Calculated results with some random noise added

formula  space group  case  functional  remark  thermodynamic 0/-2 level above the valence band [eV]
polar orthorhombic HfO2  Pca21  Mg substituting for Hf next to Si in place of one Hf atom  approximate HSE06  the host may rearrange around Mg_Hf–Si_Hf(0)  2.28